# Properties predicted by machine learning for real and hypothetical materials

According to ML-r2SCAN+rVV10, AlSb(100)/TiAl3(112) (remark: this method failed a lab check) has a work per unit area to separate the interface into two free surfaces of 1.79 J m⁻².
At the ML-r2SCAN+rVV10 level, SrRuO3(100)/BeS(110) (remark: this method failed a lab check) shows a work per unit area to separate the interface into two free surfaces of 1.60 J m⁻².
At the ML-r2SCAN+rVV10 level, MnPt(001)/GaF3(01-12) (remark: this method failed a lab check) shows a work per unit area to separate the interface into two free surfaces of 1.31 J m⁻².
According to ML-r2SCAN+rVV10, ZnGeN2(010)/monoclinic ZrO2(110) (remark: this method failed a lab check) has a work per unit area to separate the interface into two free surfaces of 1.63 J m⁻².
At the ML-r2SCAN+rVV10 level, MgO(100)/orthorhombic CsPbBr3(010) (remark: this method failed a lab check) shows a work per unit area to separate the interface into two free surfaces of 0.41 J m⁻².
At the ML-r2SCAN+rVV10 level, P63/m Si3N4(10-10) on P-3m1 MgBr2(0001) (remark: this method failed a lab check) shows a work per unit area to separate the interface into two free surfaces of 0.26 J m⁻².
At the ML-r2SCAN+rVV10 level, SnO2(110)/cubic C(110), coincidence cell 3 (remark: this method failed a lab check) shows a work per unit area to separate the interface into two free surfaces of 1.77 J m⁻².
According to ML-r2SCAN+rVV10, BeTe(100)/K3OI(100) (remark: this method failed a lab check) has a work per unit area to separate the interface into two free surfaces of 1.71 J m⁻².
According to ML-r2SCAN+rVV10, Pm-3n W(111) on I41/amd Mg2NF(001), fit 3 (remark: this method failed a lab check) has a work per unit area to separate the interface into two free surfaces of 2.26 J m⁻².
At the ML-r2SCAN+rVV10 level, Li2ZrF6(10-11)/TaON(111) (remark: this method failed a lab check) shows a work per unit area to separate the interface into two free surfaces of 1.22 J m⁻².
At the ML-r2SCAN+rVV10 level, Fddd TiGe2(111) on Im-3m Ta(110) (remark: this method failed a lab check) shows a work per unit area to separate the interface into two free surfaces of 3.70 J m⁻².
At the ML-r2SCAN+rVV10 level, YPd3(100)/ZnAl2O4(110) (remark: this method failed a lab check) shows a work per unit area to separate the interface into two free surfaces of 1.96 J m⁻².
At the ML-r2SCAN+rVV10 level, AlB2-type YSi2(10-11)/BaH2(100) (remark: this method failed a lab check) shows a work per unit area to separate the interface into two free surfaces of 0.93 J m⁻².
According to ML-r2SCAN+rVV10, monoclinic Al2O3(100)/Bi2Te3(0001) (remark: this method failed a lab check) has a work per unit area to separate the interface into two free surfaces of 0.28 J m⁻².
According to ML-r2SCAN+rVV10, P6422 TaSi2(10-10) on I41md NbAs(001) (remark: this method failed a lab check) has a work per unit area to separate the interface into two free surfaces of 4.50 J m⁻².
At the ML-r2SCAN+rVV10 level, Fm-3m Pt(110) on Pm-3m VIr3(100) (remark: this method failed a lab check) shows a work per unit area to separate the interface into two free surfaces of 5.63 J m⁻².
According to ML-r2SCAN+rVV10, Ar(100)/PtS(112), coincidence cell 2 (remark: this method failed a lab check) has a work per unit area to separate the interface into two free surfaces of 0.14 J m⁻².
According to ML-r2SCAN+rVV10, cubic ZnS(110)/AgAlSe2(103) (remark: this method failed a lab check) has a work per unit area to separate the interface into two free surfaces of 0.64 J m⁻².
According to ML-r2SCAN+rVV10, LiF(100)/Ga2Te5(121) (remark: this method failed a lab check) has a work per unit area to separate the interface into two free surfaces of 0.21 J m⁻².
According to ML-r2SCAN+rVV10, R-3m Sr3P2O8(0001) on Pnma BaSi2O5(100) (remark: this method failed a lab check) has a work per unit area to separate the interface into two free surfaces of 1.08 J m⁻².
At the ML-r2SCAN+rVV10 level, AlInN2(100) [wurtzite (11-20)]/CdTe(100) (remark: this method failed a lab check) shows a work per unit area to separate the interface into two free surfaces of 0.96 J m⁻².
At the ML-r2SCAN+rVV10 level, Im-3m Mo(111) on F-43m CdS(100) (remark: this method failed a lab check) shows a work per unit area to separate the interface into two free surfaces of 2.81 J m⁻².
At the ML-r2SCAN+rVV10 level, tetragonal MoO2(101)/MnPS3(001) (remark: this method failed a lab check) shows a work per unit area to separate the interface into two free surfaces of 0.57 J m⁻².
According to ML-r2SCAN+rVV10, K2SiF6(111)/Ta2O5(100) (remark: this method failed a lab check) has a work per unit area to separate the interface into two free surfaces of 0.32 J m⁻².